However they are worded, all statements below give machine-learned estimates of the named method's results, not calculations or measurements. Some random noise has been added.

For Te occupying one Si site sitting between the Na (bcc) film and the Si(001) surface (remark: an idealized interface), the interfacial dopant segregation energy at the estimated r2SCAN level of theory is about -3.4 eV.
The predicted defect binding energy (pair and separate parts all uncharged, positive means bound) for one Cr atom in an interstitial position next to the H_i defect in Ge, using estimated HSE06, is 1.9 eV.
With estimated r2SCAN, the work of separation (relaxed separated slabs minus the joined interface, per unit area, with the impurity on its preferred side) for C40-type VSi2(11-21) coated with Ag(111), with 9.5 atoms of Mg per square nanometre at the boundary (remark: not checked against measurements) is 1.7 J/m2.
For interstitial Ti as a nearest neighbour of C at an interstitial site in silicon, estimated HSE06 gives the neutral complex binding energy as 1.5 eV.
Next is interstitial Pd in the first coordination shell of a single Au atom replacing Ge in Ge, where estimated HSE06 puts the binding energy (neutral pair relative to its separate neutral parts, positive if bound) at about 1.2 eV.
System: the Ag interstitial at the interface of FeB4 on Si(110) (remark: an idealized interface); functional: estimated r2SCAN; segregation energy (dopant energy at the best interface site minus that inside the semiconductor): -1.8 eV.
For the association energy (energy released on pairing, with all species neutral) of the 1NN complex of a single Hf atom replacing B with Te at a site normally held by As in zinc-blende BAs, estimated HSE06 yields 0.9 eV.
With the estimated r2SCAN functional, the bulk-to-interface segregation energy for one Zn atom in an interstitial position at an interface site in the YGe/SiGe(001) stack (remark: an idealized interface) works out to -2.02 eV.
What does estimated HSE06 give for the association energy (energy released on pairing, with all species neutral) of one Ni atom in an interstitial position as a nearest neighbour of a single Ag interstitial in Ge? 0.5 eV.
Using estimated HSE06, we find that the neutral-pair binding energy for Na on the Al sublattice with a single Br atom replacing O as its nearest neighbour in Al2O3 (R-3c) is 7.02 eV.
Estimated pair binding energy for N occupying one O site next to an interstitial Co atom in Cu2O (remark: all defects neutral) (estimated HSE06): 2.1 eV.
If estimated r2SCAN is used for Ir(111) bonded to rutile-type RuO2(101) with N impurities at 4.1e14 cm⁻² in between (remark: not checked against measurements), the resulting work of separation (relaxed, with the impurity staying on whichever surface gives the lower energy) is 1.4 J/m2.
For the best-site segregation energy of interstitial Pt at an interface site in the amorphous HfO2/Ge(001) stack (remark: an idealized interface; a learned potential made the glass), estimated r2SCAN yields -0.7 eV.
In this work, the defect-pair binding energy for one N atom in an interstitial position and Ag occupying one Ga site on neighbouring sites in β-Ga2O3 (remark: all defects neutral) at the estimated HSE06 level is about 2.3 eV.
